These calculated values have been blurred a little, so none is exact

gallium nitride (GaN), Br_{i} migration, q=+1; approximate DFT-r2SCAN (remark: In r2SCAN a form with the displaced host atom further from the guest, or the host further rearranged, lies up to 0.2 eV below the lowest compact form); ΔEm for migration in the (0 0 1) plane: 1.15 eV
cubic indium oxide (In2O3) (Ia-3), indium-vacancy-assisted migration of indium-site silicon, bixbyite, q=-2; approximate DFT-r2SCAN; 3D migration barrier: 2.12 eV
tetragonal tin oxide (SnO) (P4/nmm), Br_{i} migration, tetragonal, q=+1; approximate DFT-r2SCAN; ΔEm for migration in the (0 0 1) plane: 0.62 eV
Y2O3 (Ia-3), Ca migration by the vacancy mechanism, bixbyite, on Y's site, paired with a vacancy of Y, charge -4; approximate DFT-HSE06 (remark: The guest and the vacancy have formal charges of one sign, so they may repel, and be kept together only by the definition); 3D migration barrier: 2.42 eV
GaSb (F-43m), In migration by the vacancy mechanism, zinc-blende, on Ga's site, paired with a vacancy of Ga, charge -3; approximate DFT-HSE06; 3D migration barrier: 1.8 eV
Nb, niobium-vacancy-assisted migration of niobium-site zinc; approximate DFT-r2SCAN; 3D migration barrier: 1.37 eV
hexagonal SiC (P6_3mc), interstitial vanadium diffusion, 4H, q=0, unpaired electrons: 1; approximate DFT-HSE06 (remark: The lowest form's or the saddle's largest moves, in the smaller cell and then in HSE06, add up to over 0.8 Å, so HSE06's value is less sure); ΔEm for migration in the (0 0 1) plane: 2.83 eV
cubic BN (F-43m), As_{i} migration, zinc-blende, q=-1; approximate DFT-HSE06; 3D migration barrier: 6.4 eV
gallium phosphide (GaP), gallium-vacancy-assisted migration of gallium-site lanthanum, q=-3; approximate DFT-r2SCAN (remark: The r2SCAN search in 216 sites also met a path whose top is at only about 2.2 eV); 3D migration barrier: 2.82 eV
trigonal lanthanum oxide (La2O3) (P-3m1), lanthanum-vacancy-assisted migration of lanthanum-site zinc, hexagonal, q=-4; approximate DFT-r2SCAN (remark: The guest and the vacancy have formal charges of one sign, so they may repel, and be kept together only by the definition); ΔEm for migration in the (0 0 1) plane: 1.68 eV
TiO2 (P42/mnm), Ta migration by the vacancy mechanism, rutile, on Ti's site, paired with a vacancy of Ti, charge -3; approximate DFT-r2SCAN; Em along [0 0 1]: 2.09 eV
cubic copper oxide (Cu2O) (Pn-3m), Ge_{i} migration, cuprite, q=+2; approximate DFT-r2SCAN; 3D migration barrier: 0.34 eV
orthorhombic hafnium oxide (HfO2) (Pca2_1), hafnium-vacancy-assisted migration of hafnium-site magnesium, polar orthorhombic, q=-6; approximate DFT-r2SCAN (remark: The guest and the vacancy have formal charges of one sign, so they may repel, and be kept together only by the definition); Em along [0 0 1]: 2.75 eV
monoclinic ordered Hf0.5Zr0.5O2 (Pc), Au_{i} migration, ordered ferroelectric, q=+3; approximate DFT-r2SCAN (remark: r2SCAN's barrier changed by +0.33 eV from the smaller supercell to the larger, so it may not be converged in the cell's size); Em along [1 0 0]: 2.52 eV